Q: What does ML-r2SCAN give for Mo3Ge deposited on CdSe (0001)?
A: The interface energy is 1.25 J/m².

Task: estimate the ML-r2SCAN result for Tl-doped Ag at 700 K.
Answer: free energy of segregation to grain boundaries -0.24 eV

Task: estimate the ML-r2SCAN result for monoclinic IrTc3In4Ba8O12 [C2].
Answer: formation energy -2.05 eV/atom

Q: What does ML-r2SCAN with HSE06 band edges give for the point defect N_{Se} in orthorhombic SnPtSe [Pca21] (remark: further charges may be stable)?
A: The transition level above valence band (0/-1) is 0.49 eV.

Task: estimate the ML-r2SCAN+rVV10 result for a-Si-Hf-O-N (cation ratio Si:Hf = 88:12, N/(N+O) = 0.08) (remark: a learned potential made the glass).
Answer: Young's modulus 80 GPa

Task: estimate the ML-r2SCAN result for monoclinic OsCuSrO5 [C2/c] (remark: without LO-TO splitting).
Answer: highest zone-center phonon 789 cm-1

Task: estimate the ML-r2SCAN result for triclinic ZnNi8 [P-1].
Answer: resistivity at 300 K 3.97 μΩ cm

Q: What does ML-r2SCAN give for monoclinic Ti6Si2P [Pc]?
A: The bulk modulus is 154 GPa.

Task: estimate the ML-r2SCAN with HSE06 band edges result for the point defect Pr_{Bi} in monoclinic Ir2GaBiS6 [P21/m] (in the growth regime where the defect forms most readily) (remark: further charges may be stable).
Answer: formation energy with Fermi level in mid gap 0.36 eV

Task: estimate the ML-r2SCAN with HSE06 band edges result for the point defect V_{In} in cubic In3GaN4 [P-43m] (in the growth regime where the defect forms most readily) (remark: further charges may be stable).
Answer: formation energy with Fermi level in mid gap 4.69 eV

Task: estimate the ML-r2SCAN+rVV10 result for the (103) facet of tetragonal InNi7P2 [I4/mmm].
Answer: work function 4.64 eV

Q: What does ML-r2SCAN+rVV10 give for monoclinic Sn2Fr4BrCl12 [C2]?
A: The hole mass is 8.7 m_e.

Task: estimate the ML-r2SCAN+rVV10 with HSE06 band edges result for orthorhombic Nb5B6 (010)/trigonal BaMg2P2 (0001) (remark: this method failed a lab check).
Answer: electron barrier 0.05 eV

Q: What does ML-r2SCAN give for tetragonal PdMgSc [I4mm]?
A: The formation energy is -0.57 eV/atom.

Q: What does ML-r2SCAN+U and HSE06 give for Ca2V3O8 [C2/m]?
A: The electronic permittivity is 4.38.

Task: estimate the ML-r2SCAN result for the (0001) facet of hexagonal ScYB4 [P6/mmm].
Answer: work function 3.04 eV

Q: What does ML-r2SCAN give for the (011) facet of orthorhombic Ni2CoFe4Sb6 [Imma]?
A: The work function is 4.63 eV.

Q: What does ML-r2SCAN+rVV10 give for tetragonal Hf3Mg5 [P4/mmm]?
A: The formation energy is 0.02 eV/atom.

Task: estimate the ML-r2SCAN+rVV10 result for Ga (010) deposited on RhSi (110) (FeSi structure) (remark: this method failed a lab check).
Answer: work of separation 2.16 J/m²

Q: What does ML-HSE06 give for Te3Mo3Pb3S4 [P-1]?
A: The estimated band gap is 0.57 eV.

Q: What does ML-r2SCAN+rVV10 with HSE06 band edges give for the point defect I_{Te} in monoclinic Mg2TeSe [Cm] (remark: further charges may be stable)?
A: The transition level above valence band (0/-1) is 3.15 eV.

Q: What does ML-r2SCAN give for cubic Y2SrO4 [Fd-3m]?
A: The shear modulus is 41.6 GPa.

Task: estimate the ML-r2SCAN result for amorphous Ga32As10Se58 (remark: a learned potential made the glass).
Answer: static dielectric constant 11.6

Q: What does ML-r2SCAN give for monoclinic Ni6CoGa5Zn2Sc4 [P2]?
A: The resistivity at 300 K is 40.8 μΩ cm.

Task: estimate the ML-HSE06 + SOC result for the junction between In0.1875Ga0.8125As0.3125Sb0.6875 and AlSb grown on In0.9375Al0.0625As(001) (remark: this method failed a lab check).
Answer: hole barrier from the first layer into the second 0.29 eV

Q: What does ML-r2SCAN+rVV10 give for the (100) facet of orthorhombic InCd2AsS2 [Cmc21]?
A: The surface energy is 0.50 J/m2.

Q: What does ML-r2SCAN+rVV10 give for a-MgLaZrSiOx (Mg:La:Zr:Si = 58:23:16:3) (remark: a learned potential made the glass)?
A: The Young's modulus is 109 GPa.

Q: What does ML-r2SCAN+D3 give for amorphous Sb12Si10Se78 (remark: a learned potential made the glass)?
A: The formation energy is -0.12 eV/atom.

Q: What does ML-r2SCAN+rVV10 with HSE06 band edges give for a monoclinic LaNbO4 (22-1)/tetragonal Cu2WS4 (001) junction?
A: The valence offset (film less substrate) is -1.20 eV.

Task: estimate the ML model of the study of adsorption in HSE06 (starting from r2SCAN's structures) result for the (010) facet of monoclinic PtBaP [P21/c].
Answer: adsorption energy of O by HSE06 -0.51 eV

Q: What does ML-HSE06 give for Ra(OH)Br [Pnma]?
A: The estimated band gap is 5.48 eV.

Task: estimate the ML-r2SCAN result for Ge and Rh on each other's sites in Ho4Rh7Ge6 [Im-3m] (charge: 0).
Answer: energy to exchange two nearby atoms 2.20 eV